ML-HSE06 predicts that CuInI3Br [P1] has a real part of the refractive index of 2.09.
ML-HSE06 predicts that tetragonal Cd3BeS4 [I-42m] has a real part of the refractive index of 2.28.
ML-r2SCAN+U and HSE06 gives rhombohedral Hf2SbMoRu2F18 [R-3] a real part of the refractive index of 1.630.
ML-HSE06 gives monoclinic KPrGeO3 [C2/m] a real part of the refractive index of 1.91.
ML-HSE06 predicts that rhombohedral CaCdTe2 [R3m] has a real part of the refractive index of 2.36.
ML-HSE06 predicts that cubic Li2La6Fe2S9O4 [Ia-3] has a real part of the refractive index of 2.39.
ML-HSE06 predicts that triclinic CuV3O8 [P-1] has a real part of the refractive index of 2.20.
ML-r2SCAN+U and HSE06 predicts that cubic Ni6TiO8 [Fm-3m] has a real part of the refractive index of 2.17.
ML-HSE06 gives Cs3Ba4Zn2P9Au2 [Pmmn] a real part of the refractive index of 2.79.
ML-HSE06 gives rhombohedral ClCrF6 [R-3] a real part of the refractive index of 1.633.
ML-r²SCAN predicts that monoclinic Ni3Si2O7 [C2] has a real part of the refractive index of 1.93.
ML-r²SCAN predicts that monoclinic HfTiO4 [P21] has a real part of the refractive index of 2.38.